Machine-learning estimates:

K2Na2O4Th (C2/m, no. 12), evaluated at temperature T = 300 K; ML-r²SCAN; κ_ph with boundary scattering for 100 nm grains: 2.80 W m⁻¹ K⁻¹
Mg4MnS5 (C2/m), at 300 K; ML-r²SCAN; κ_ph with boundary scattering for 100 nm grains: 3.73 W m⁻¹ K⁻¹
Au2CuK3Te3 (Pnma, no. 62), evaluated at temperature T = 300 K; ML-r2SCAN+rVV10; κ_ph with boundary scattering for 100 nm grains: 0.412 W m⁻¹ K⁻¹
HgK2O2 (I4/mmm, no. 139), evaluated at temperature T = 300 K; ML-r²SCAN; κ_ph with boundary scattering for 100 nm grains: 2.39 W m⁻¹ K⁻¹
F2O3TeZn2 (P-1, no. 2), evaluated at temperature T = 300 K; ML-r2SCAN+U; κ_ph with boundary scattering for 100 nm grains: 2.01 W m⁻¹ K⁻¹
InHf2(VO4)3 (R-3c), at 300 K; ML-r²SCAN; κ_ph with boundary scattering for 100 nm grains: 1.03 W m⁻¹ K⁻¹
La3O12Sc4Y (C222_1, no. 20), evaluated at temperature T = 300 K; ML-r²SCAN; κ_ph with boundary scattering for 100 nm grains: 2.30 W m⁻¹ K⁻¹
La2Mn4O11Sc2 (Cmmm, no. 65), evaluated at temperature T = 300 K; ML-r2SCAN+U; κ_ph with boundary scattering for 100 nm grains: 2.93 W m⁻¹ K⁻¹
Mg9Zn3O12F4 (Pn-3), at 300 K; ML-r2SCAN+U; κ_ph with boundary scattering for 100 nm grains: 5.8 W m⁻¹ K⁻¹
CdGe4I10Y4 (P-3m1, no. 164), evaluated at temperature T = 300 K; ML-r2SCAN+rVV10; κ_ph with boundary scattering for 100 nm grains: 1.00 W m⁻¹ K⁻¹
BaH4Pt (Immm, no. 71), evaluated at temperature T = 300 K; ML-r²SCAN; κ_ph with boundary scattering for 100 nm grains: 3.19 W m⁻¹ K⁻¹
AlFeO5Sr2 (Cmc2_1, no. 36), evaluated at temperature T = 300 K; ML-r2SCAN+U; κ_ph with boundary scattering for 100 nm grains: 2.62 W m⁻¹ K⁻¹
In3O18Rb6Sc6Tl (Fmmm, no. 69), evaluated at temperature T = 300 K; ML-r2SCAN+U; κ_ph with boundary scattering for 100 nm grains: 2.53 W m⁻¹ K⁻¹
Sr3MnO3 (Cmcm), at 300 K; ML-r²SCAN; κ_ph with boundary scattering for 100 nm grains: 2.52 W m⁻¹ K⁻¹
Mg5TeS4 (R3m), at 300 K; ML-r2SCAN+rVV10; κ_ph with boundary scattering for 100 nm grains: 7.7 W m⁻¹ K⁻¹
H10Mg3Sr2 (C2/m, no. 12), evaluated at temperature T = 300 K; ML-r²SCAN; κ_ph with boundary scattering for 100 nm grains: 2.98 W m⁻¹ K⁻¹
Ba8O24Sb4Sn3 (I4/mmm, no. 139), evaluated at temperature T = 300 K; ML-r²SCAN; κ_ph with boundary scattering for 100 nm grains: 3.16 W m⁻¹ K⁻¹
BaI3InZn (P2_1/m, no. 11), evaluated at temperature T = 300 K; ML-r2SCAN+rVV10; κ_ph with boundary scattering for 100 nm grains: 0.349 W m⁻¹ K⁻¹
MgZnCd2Se4 (Pm), at 300 K; ML-r2SCAN+rVV10; κ_ph with boundary scattering for 100 nm grains: 2.08 W m⁻¹ K⁻¹
Au4MoO4 (Pca2_1, no. 29), evaluated at temperature T = 300 K; ML-r²SCAN; κ_ph with boundary scattering for 100 nm grains: 1.51 W m⁻¹ K⁻¹
NaO6SbSr3 (R-3c, no. 167), evaluated at temperature T = 300 K; ML-r²SCAN; κ_ph with boundary scattering for 100 nm grains: 3.33 W m⁻¹ K⁻¹
SrCaZnF6 (P21), at 300 K; ML-r2SCAN+U; κ_ph with boundary scattering for 100 nm grains: 1.41 W m⁻¹ K⁻¹
UAuS2 (Pbcm), at 300 K; ML-r2SCAN+rVV10; κ_ph with boundary scattering for 100 nm grains: 1.76 W m⁻¹ K⁻¹
Nd2TiO5 (Pnma), at 300 K; ML-r²SCAN; κ_ph with boundary scattering for 100 nm grains: 3.32 W m⁻¹ K⁻¹
ordered BaS0.2Se0.8 (R-3m, no. 166), evaluated at temperature T = 300 K; ML-r2SCAN+rVV10; κ_ph with boundary scattering for 100 nm grains: 3.68 W m⁻¹ K⁻¹
Al3LiMgP4 (Pmn2_1, no. 31), evaluated at temperature T = 300 K; ML-r²SCAN; κ_ph with boundary scattering for 100 nm grains: 8.3 W m⁻¹ K⁻¹
CdSb2S4 (C2/m), at 300 K; ML-r2SCAN+rVV10; κ_ph with boundary scattering for 100 nm grains: 1.39 W m⁻¹ K⁻¹
GaO4V2 (Cm, no. 8), evaluated at temperature T = 300 K; ML-r²SCAN; κ_ph with boundary scattering for 100 nm grains: 9.1 W m⁻¹ K⁻¹
KTl3MoW3Cl16O4 (Cc), at 300 K; ML-r²SCAN; κ_ph with boundary scattering for 100 nm grains: 0.340 W m⁻¹ K⁻¹
CsC3Se2 (P-3m1), at 300 K; ML-r2SCAN+rVV10; κ_ph with boundary scattering for 100 nm grains: 0.91 W m⁻¹ K⁻¹
RaSe4Tm2 (Pnma, no. 62), evaluated at temperature T = 300 K; ML-r2SCAN+rVV10; κ_ph with boundary scattering for 100 nm grains: 1.71 W m⁻¹ K⁻¹
Na4Cr2O8·3H2O (Fdd2, no. 43), evaluated at temperature T = 300 K; ML-r²SCAN; κ_ph with boundary scattering for 100 nm grains: 1.09 W m⁻¹ K⁻¹